Estimated by a model fitted to DFT

[estimated HSE06] rutile (TiO2), C_i-Cr_i pair (remark: shallow levels aren't counted): (+4/+2) level measured from the valence band maximum = 2.17 eV
[estimated HSE06] bixbyite Y2O3, single Li interstitial and the Sc_Y substitutional defect on neighbouring sites (remark: shallow levels aren't counted): location of ε(0/-1) above the valence band edge = 5.44 eV
[ML-estimated HSE06] wurtzite GaN (P63mc), complex of lithium at a gallium site and a potassium atom at an interstitial site (remark: shallow levels aren't counted): transition level for +1/0 relative to the VBM = 0.17 eV
[surrogate HSE06] bulk 2H-WSe2, Cd_W-Cr_i complex (remark: shallow levels aren't counted): (-1/-2) level measured from the valence band maximum = 1.37 eV